Machine-learning estimates, not calculations

Calculations on P63/mmc Nb4AlC3(0001) on R-3m PtCoO2(0001) with ML-estimated r²SCAN+rVV10 yield an interfacial work of separation of 7.1 J m-2.
Calculations on P4/n SrBr2(100) on R-3 CrI3(0001) with ML-estimated r²SCAN+rVV10 yield an interfacial work of separation of 0.2 J m-2.
With ML-estimated r²SCAN+rVV10, we obtain for P6/mmm AlB2(0001) on I4/mmm TiAl3(112) an interfacial work of separation of 3.4 J m-2.
With ML-estimated r²SCAN+rVV10, we obtain for Pnma FeB(001) on Pm-3m TiRe(100) an interfacial work of separation of 4.6 J m-2.
With ML-estimated r²SCAN+rVV10, we obtain for Pbam Ru5Si3(010) on P63/mmc LaSeF(10-12) (remark: this method failed a lab check: work of separation) an interfacial work of separation of 1.9 J m-2.
With ML-estimated r²SCAN+rVV10, we obtain for Pnma Fe3C(110) on Pnnm FeAs2(010) (remark: this method failed a lab check: work of separation) an interfacial work of separation of 2.1 J m-2.
Calculations on Pnma MoGe2(001) on Pnma Pt2Ge3(100) with ML-estimated r²SCAN+rVV10 yield an interfacial work of separation of 3.7 J m-2.
Calculations on Pm-3n Nb3Pt(100) on P21212 Pd7Se4(010) with ML-estimated r²SCAN+rVV10 yield an interfacial work of separation of 4.1 J m-2.
With ML-estimated r²SCAN+rVV10, we obtain for P42/mnm GeO2(100) on Im-3 IrAs3(110) an interfacial work of separation of 1 J m-2.
With ML-estimated r²SCAN+rVV10, we obtain for Pm-3m NdZn(110) on P42/mnm RuO2(100) an interfacial work of separation of 4.1 J m-2.
Calculations on Fd-3m YRh2(110) on Pm-3m ZrRu(110) with ML-estimated r²SCAN+rVV10 yield an interfacial work of separation of 3.9 J m-2.
With ML-estimated r²SCAN+rVV10, we obtain for R-3c Ni3C(01-12) on Pm-3m LiTl(110) an interfacial work of separation of 2.6 J m-2.
Calculations on Zn(0001)/C40-type TaSi2(0001) with ML-estimated r²SCAN+rVV10 (remark: this method has passed no lab check, and failed one on pairs that react) yield an interfacial work of separation of 2.2 J m-2.
Calculations on Fd-3m Ge(110) on Pa-3 MgTe2(110) with ML-estimated r²SCAN+rVV10 yield an interfacial work of separation of 1.2 J m-2.
Calculations on Pm-3m TbHg(111) on Im-3m Mo(110) with ML-estimated r²SCAN+rVV10 yield an interfacial work of separation of 3.2 J m-2.
With ML-estimated r²SCAN+rVV10, we obtain for Fm-3m ErAs(100) on R-3m AgScO2(0001) (remark: this method failed a lab check: work of separation) an interfacial work of separation of 1.7 J m-2.
With ML-estimated r²SCAN+rVV10, we obtain for P4/mmm CoPt(001) on Pm-3m FeNi3(100) an interfacial work of separation of 4.9 J m-2.
Calculations on P-3m1 Pr2O3(0001) on P3221 SiO2(10-11) with ML-estimated r²SCAN+rVV10 yield an interfacial work of separation of 2.5 J m-2.
With ML-estimated r²SCAN+rVV10, we obtain for Pm-3m PrCd(110) on Pnma NiGe(001) an interfacial work of separation of 2.4 J m-2.
With ML-estimated r²SCAN+rVV10, we obtain for I4/mmm In(101) on R-3m Th3N4(01-15) (remark: this method failed a lab check: work of separation) an interfacial work of separation of 0.9 J m-2.
With ML-estimated r²SCAN+rVV10, we obtain for Fm-3m Ag(110) on P4/mmm SrNb4O6(001) an interfacial work of separation of 1.3 J m-2.
With ML-estimated r²SCAN+rVV10, we obtain for Fm-3m Au(100) on P42/mnm SnO2(101) (remark: this method failed a lab check: work of separation) an interfacial work of separation of 1.2 J m-2.
With ML-estimated r²SCAN+rVV10, we obtain for P63/mmc Ru(0001) on Pnma Ca2Si(100) (remark: this method failed a lab check: work of separation) an interfacial work of separation of 2.2 J m-2.
Calculations on Pnma YCuS2(100) on Pm-3m RbAu(100) with ML-estimated r²SCAN+rVV10 yield an interfacial work of separation of 0.9 J m-2.